Surrogate-model predictions

{"compound": "I41md TaAs(001) on Cmcm CaAg(010)", "method": "surrogate r2SCAN+rVV10", "work of separation [J/m²]": 2.03}
{"compound": "TiGa3(112) grown on BeS(110)", "method": "surrogate r2SCAN+rVV10", "remark": "this method failed a lab check: work of separation", "work of separation [J/m²]": 0.78}